Surrogate-model predictions

We ran ML-predicted hybrid DFT (HSE06) on the Siᵢ–Cᵢ pair in Si (silicon) and found that its pairing energy (energy cost of separating the pair) for neutral defects is 3.27 eV.
We ran ML-predicted hybrid DFT (HSE06) on the Zr_Al–Be_Al pair in alpha-alumina (R3̄c, No. 167) and found that its pairing energy (energy cost of separating the pair) for p-type limit, EF = Ev is -0.31 eV.
We ran ML-predicted hybrid DFT (HSE06) on the Clᵢ–Be_Ga pair in GaN (gallium nitride) and found that its pairing energy (energy cost of separating the pair) for EF = Ev + Eg/2 is 1.74 eV.
When the F_O–Be_Hf pair in monoclinic hafnium oxide (P2₁/c, No. 14) is calculated with estimated hybrid DFT (HSE06) (remark: shallow levels aren't counted), the (2+/+) defect level below the bottom of the conduction band is 5.25 eV.